Surrogate-model predictions

[ML-HSE06] rutile TiO2, Cu at an interstitial site in the first coordination shell of one C atom in place of a host O atom: energy released by the reaction C_O(+6) + Cu_i(+1) → C_O–Cu_i(+7) = 0.29 eV
[ML-estimated HSE06] cubic BN, complex of a Se_N substitution and interstitial O: energy gain upon Se_N(+1) + O_i(0) → Se_N–O_i(+1) = -0.01 eV
[ML-predicted HSE06] Si-I, Co_i-K_i complex: binding energy associated with Co_i(0) + K_i(+1) → Co_i–K_i(+1) = 0.12 eV
[estimated HSE06] tungstenite (WS2) (P63/mmc), substitutional Cd on the W sublattice next to Si on the W site (remark: shallow levels aren't counted): transition level above valence band (-2/-3) = 1.37 eV
[surrogate HSE06] zinc-blende GaSb, substitutional Li on the Ga sublattice next to Te substituting for Sb: binding energy for E_F pinned at the valence band's top = 0.81 eV
[surrogate HSE06] monoclinic ZrO2, In on the Zr sublattice directly beside the Ba_Zr substitutional defect (remark: shallow levels aren't counted): ε(-1/-3) referenced to the valence band edge = 2.05 eV
[ML-estimated HSE06] bulk 2H-MoS2, W_Mo-Li_i pair: fixed-charge binding energy (q = +1) = -0.13 eV
[ML-estimated r2SCAN] Ge, +2 state of Mg on Ge moving with a neighbouring V_Ge, diamond-cubic: migration energy = 1.25 eV
[estimated HSE06] polar orthorhombic HfO2, nearest-neighbor pair of a vacant Hf site and an I atom occupying an O site (remark: shallow levels aren't counted): +1/-1 charge-state transition energy above the VBM = 1.94 eV
[estimated HSE06] 4H-SiC, Cl on the C sublattice next to a single Ga atom replacing C: binding energy associated with Cl_C(+2) + Ga_C(-1) → Cl_C–Ga_C(+1) = 1.09 eV
[ML-estimated HSE06] alpha-BeO, substitutional Sb on the Be sublattice next to a Te atom occupying an O site (remark: shallow levels aren't counted): transition level above valence band (+5/+3) = 0.06 eV
[ML-predicted HSE06] HfSiO4 (I41/amd), nearest-neighbour configuration of a single Zr atom replacing Hf and La at a site normally held by Hf: binding energy for all-neutral constituents = 0.01 eV
[ML-predicted HSE06] wurtzite AlN, substitutional C on the N site adjacent to Zn substituting for Al: stabilization energy of the pair in C_N(+4) + Zn_Al(0) → C_N–Zn_Al(+4) = 3.58 eV
[surrogate HSE06] β-Ga2O3, complex of a Lu_Ga substitution and a chromium interstitial (remark: shallow levels aren't counted): transition level above valence band (+2/+1) = 2.74 eV
[estimated HSE06] α-Al2O3, Mg on Al's site next to interstitial F (remark: shallow levels aren't counted): thermodynamic charge transition level (+2/+1) from the valence band = 0.11 eV
[ML-estimated HSE06] zinc-blende GaAs (F-43m), Sr on Ga's site next to interstitial H: pair binding energy (Sr_Ga(-1) + H_i(+1) → Sr_Ga–H_i(0)) = 0.89 eV
[ML-HSE06] HfZrO4 (Pc), Fe on Hf's site next to Sb on Zr's site, an ordered alloy: pair binding energy for a Fermi level at the host's own trapped hole's level = -0.05 eV
[surrogate HSE06] B4 ZnO, one Sn atom in place of a host Zn atom and S substituting for O side by side: binding energy (positive if they attract) (S_O(0) + Sn_Zn(+1) + e⁻ → S_O–Sn_Zn(0)) = -0.01 eV
[ML-predicted r2SCAN] zinc-blende ZnTe, 0 state of Ti_Zn + V_Zn complex: migration barrier = 1.52 eV
[ML-predicted HSE06] rhombohedral LaAlO3, Cd on La's site next to Nb on Al's site: fixed-charge binding energy (q = -1) = 0.3 eV
[ML-estimated HSE06] hexagonal La2O3 (P-3m1), nearest-neighbour configuration of one Fe atom in place of a host La atom and a vacancy left by a missing O atom: binding energy (positive if they attract) (Fe_La(-3) + v_O(-1) → Fe_La–v_O(-4)) = 0.48 eV
[ML-HSE06] bixbyite In2O3, Se on the O site paired with a F interstitial (remark: shallow levels aren't counted): +3/+1 charge-state transition energy above the VBM = 0.96 eV
[ML-HSE06] zinc-blende ZnS, S monovacancy paired with Lu occupying one Zn site at nearest-neighbour distance: fixed-charge binding energy (q = +1) = 0.76 eV
[estimated HSE06] α-quartz SiO2, Ga_O-Mg_Si complex: equilibrium binding energy at mid-gap = 4.1 eV
[surrogate HSE06] bixbyite Sc2O3, In_Sc-N_O complex: binding energy (positive if they attract) (Fermi level at mid-gap) = 0.26 eV
[ML-predicted HSE06] ZrSiO4, As(i) carrying total charge -1, zircon-type: migration energy = 0.73 eV
[estimated HSE06] wurtzite GaN, P_N-Y_Ga pair (remark: shallow levels aren't counted): transition level above valence band (+4/+1) = 0.13 eV
[estimated HSE06] rutile GeO2, Sn_Ge-Te_O complex: reaction energy gain for Sn_Ge(0) + Te_O(0) → Sn_Ge–Te_O(0) = -0.13 eV
[ML-HSE06] crystalline InGaZnO4, with Ga and Zn ordered in rows, Si at a Ga site beside Ca in place of one Zn atom: binding energy for all-neutral constituents = 0.14 eV
[ML-HSE06] 2H-WSe2 (P63/mmc), Se vacancy beside a B_W substitution (remark: shallow levels aren't counted): +1/0 level relative to the VBM = 0 eV
[ML-predicted HSE06] Y2O3 (Ia-3), Hf migration by the interstitial mechanism, bixbyite, charge +2: migration enthalpy = 2.08 eV
[surrogate HSE06] rutile SnO2, nearest-neighbor pair of zinc replacing a tin atom and calcium on the tin site: energy released by the reaction Ca_Sn(-1) + Zn_Sn(0) → Ca_Sn–Zn_Sn(-1) = 1.39 eV